Estimates from a network trained on simulations (not calculations):

With ML-DFT (r2SCAN), we obtain for Ca3InGa5Pd2Pt3 (Pm) a plasma frequency of 4.60 eV. With ML-r2SCAN+rVV10, we obtain for scandium sulfide (Sc₃S₄) (Pbam) a plasma frequency of 2.85 eV.